Estimates, from a fitted model

Columns: ML-estimated heat of formation [eV/at.]; ML-estimated bulk modulus K [GPa]
Cs2Fe3SnF15 | -2.70 28.2
Li6Cr3Bi2H6O18 | -1.65 39.8
Na3GaF6 (P21/c) | -3.07 47.3
NaGaH2CO5 | -1.71 48.6
RbSe | -1.09 16.3
Fe2Se3 | -0.35 34.4
EuI3 (No. 62) | -1.50 17.4
K2PbO2 | -1.38 26.9
AlP3 | -0.39 77
ZnRh2Se4 | -0.58 95
AlBr4Rb | -1.69 9.6
K6BiTe4Br | -1.13 15.3
GeO6Sr2Ti | -3.04 171
W2Tb | 0.04 168
Cd3Te5O13 | -1.23 44.9
NbSi | -0.64 196
In3Ag | -0.04 49.8
TcNBr4 | -0.28 11.3
CaFeSiS4F (No. 15) | -1.63 56
VCo2Pt | -0.24 236
Mg0.86Ni0.14Fe2O4 | -2.06 173
P5Y | -0.64 65
CaH2Br2O7 | -0.83 33.3